Estimates, from a fitted model

Bi<sub>5</sub>LaCs<sub>2</sub>S<sub>2</sub>O<sub>8</sub> has an ML-estimated fundamental gap of 1.9 eV.